Q: What does ML-r2SCAN meta-GGA give for a-SiO2/a-HfO2 (oxide layer: 75% Ba + 25% Ga) (remark: a learned potential made the glass; this method failed a lab check; the HfO2 is largely crystalline)?
A: The threshold voltage shift ΔVth is -1.06 V.

Task: estimate the ML-r2SCAN meta-GGA result for CuSb31O48 (Imm2).
Answer: estimated E_gap 0.9 eV

Task: estimate the ML-r2SCAN meta-GGA result for La2Ca3Si4 (C2/m).
Answer: estimated E_gap 0.0 eV

Q: What does ML-r2SCAN with HSE06 band edges give for an yttrium vacancy defect in InY3NaK3S8 (C2/c) (in the growth environment that most promotes this defect) (remark: further charges may be stable)?
A: The formation energy for EF in the middle of the band gap is 2.2 eV.

Q: What does ML-r2SCAN meta-GGA give for CuSrAsF (P4/nmm)?
A: The shear elastic modulus is 33 GPa.

Task: estimate the ML-r2SCAN meta-GGA result for TaHgF6 (P-1).
Answer: effective mass of electrons 2.6 mₑ

Task: estimate the ML-r2SCAN meta-GGA result for GaYb2 (Pnma).
Answer: intrinsic resistivity at 300 K 64 micro-ohm cm

Q: What does ML-r2SCAN meta-GGA give for a ZrO2(011) slab (P21/c)?
A: The surface energy σ is 1.3 J/m2.

Q: What does ML-HSE06 hybrid DFT give for a TiO2(110) slab (Pnnm) (from the bulk band edges)?
A: The E_vac − E_VBM is 8.4 eV.

Q: What does ML-r2SCAN with HSE06 band edges give for AlN(000-1) with a ScRh3 overlayer (remark: this method failed a lab check)?
A: The n-type Schottky barrier is 1.6 eV.

Q: What does an ML model of a dielectric-dependent hybrid + SOC give for the BaTi0.5Ge0.5O3–BaZr0.75Sn0.25O3 heterointerface, strained to Sr0.5Pb0.5HfO3 (001) (remark: this method failed a lab check)?
A: The VBO (BaTi0.5Ge0.5O3 relative to BaZr0.75Sn0.25O3) is 0.7 eV.

Q: What does ML-r2SCAN meta-GGA give for Zn3Hf on amorphous ZrO2 (remark: a learned potential made the glass)?
A: The work of separation with slabs frozen at the interface geometry is 1.8 J/m2.

Q: What does ML-r2SCAN meta-GGA give for Th2GeTe (R-3m)?
A: The intrinsic resistivity at 300 K is 27 micro-ohm cm.

Q: What does ML-r2SCAN with hybrid band edges give for Ga0.8Al0.2O1.5 on an InSb substrate (remark: a learned potential made the glass; this method failed a lab check)?
A: The electron barrier height is 1.4 eV.

Q: What does ML-r2SCAN meta-GGA give for Cu2SnGa (Fm-3m)?
A: The estimated E_gap is 0.0 eV.

Task: estimate the ML-r2SCAN meta-GGA result for Sc2TiNbN4 (P2/m).
Answer: intraband plasma frequency 5.7 eV

Q: What does ML-r2SCAN meta-GGA give for a Ru3Ag/HfO2 stack, with 2 interfacial O atoms per nm² (remark: a learned potential made the glass; this method failed a lab check)?
A: The gate electrode EWF is 4.6 eV.

Task: estimate the ML-r2SCANh result for BaY2Se4 (I-4) (remark: without LO-TO splitting).
Answer: highest optical phonon frequency at Γ 202 1/cm

Q: What does an ML model of a dielectric-dependent hybrid + SOC give for SrSnO3/KSbO3 on SrSn0.25Ti0.75O3(001) (remark: this method failed a lab check)?
A: The CBO (KSbO3 relative to SrSnO3) is -2.9 eV.

Q: What does ML-r2SCAN+rVV10 with HSE06 band edges give for a Pt2Si(112) contact to Cu3VS4(100) (remark: this method failed a lab check)?
A: The n-type Schottky barrier is 1.0 eV.

Task: estimate the ML-r2SCAN+rVV10 with HSE06 band edges result for Li2Te(111) on a SrTiO3(110) substrate, fit 2.
Answer: VBO (Li2Te relative to SrTiO3) 2.5 eV

Task: estimate the ML-rev-vdW-DF2 result for Mg2BN2Cl (Pbca).
Answer: estimated E_gap 3.5 eV

Task: estimate the ML-r2SCAN meta-GGA result for the (100) surface of CoGe2 (Fm-3m).
Answer: surface energy σ 1.4 J/m2

Q: What does ML-r2SCAN+rVV10 give for amorphous Mo75N25 at 2.197 g/cm³ (remark: a learned potential made the glass)?
A: The modulus of elasticity is 217 GPa.

Task: estimate the ML-r2SCAN+rVV10 result for AlNaSe2 (I4/mcm) (remark: without LO-TO splitting).
Answer: highest optical phonon frequency at Γ 417 1/cm

Task: estimate the ML-r2SCAN+rVV10 result for Mn6CuN2H4TeBr (Ima2) (remark: without LO-TO splitting).
Answer: highest optical phonon frequency at Γ 1995 1/cm

Q: What does ML-r2SCAN+rVV10 with HSE06 band edges give for Ta(110) on a TiO2-terminated SrTiO3(001) substrate?
A: The n-type Schottky barrier is 0.1 eV.

Q: What does ML-r2SCAN+rVV10 give for Fd-3m Si(100) on Ia-3 AgAsF6(100) (remark: this method failed a lab check)?
A: The ideal work of separation is 1.6 J/m2.

Task: estimate the ML-r2SCAN meta-GGA result for Sn4Ge4SeS7 (Pm).
Answer: hole effective mass mp* 0.5 mₑ

Q: What does ML-r2SCAN meta-GGA give for a-Si0.88Hf0.12O1.455N0.364 (remark: a learned potential made the glass)?
A: The zero-frequency dielectric constant is 5.7.

Q: What does ML-r2SCAN meta-GGA give for Pd9Se8 (Fm-3m)?
A: The bulk modulus B0 is 100 GPa.

Q: What does ML-r2SCAN meta-GGA give for a Sc3Au/ZrO2 stack (remark: a learned potential made the glass; this method failed a lab check)?
A: The gate electrode EWF is 3.6 eV.